Machine-learning estimates, not calculations

Crystal, Method, Remark, Work of separation [J/m2]
CaAg (001) on cubic La (100), surrogate r2SCAN+rVV10, -, 1.6
Zr (0001)/CaO (110) (rock salt type), surrogate r2SCAN+rVV10, this method failed a lab check: a work of adhesion's change between two substrates, 2.2
PdHg (101) on AgAlO2 (11-20), surrogate r2SCAN+rVV10, this method failed a lab check: work of separation, 1.1
NdCd (111) on CsICl2 (01-12), surrogate r2SCAN+rVV10, this method failed a lab check: work of separation, 2.3
TiN (100) on InGaO3 (10-12), surrogate r2SCAN+rVV10, this method failed a lab check: work of separation, 2.1
Re (0001) on Ca4As2O (001), surrogate r2SCAN+rVV10, this method failed a lab check: work of separation, 1.5
PtSi (100) on CaSO4 (100), surrogate r2SCAN+rVV10, this method failed a lab check: work of separation, 0.7
Ni3Si (110) on ZrC (100), surrogate r2SCAN+rVV10, -, 4.2
In (101)/CaSnO3 (001) (orthorhombic perovskite type), surrogate r2SCAN+rVV10, this method failed a lab check: a work of adhesion's change between two substrates, 1
ScPd3 (100) on InGaSb2 (001) [zincblende (100)], surrogate r2SCAN+rVV10, this method failed a lab check: work of separation, 2.3
CuAl2 (110) on Be (10-10), surrogate r2SCAN+rVV10, -, 2.5
BaAg5 (10-10) on Mo2B (101), surrogate r2SCAN+rVV10, -, 2.6